Estimates for ideal, clean interfaces

When orthorhombic Ga(100)/rhombohedral RbLaO₂(0001) is calculated with ML-predicted r2SCAN+rVV10 (remark: this method failed a lab check: work of separation), the work of interfacial separation is 0.4 J/m^2.